## tetragonal Zn4MgTe4S (space group I-4, no. 82)
ML-r2SCAN+rVV10 results
compression modulus: 53 GPa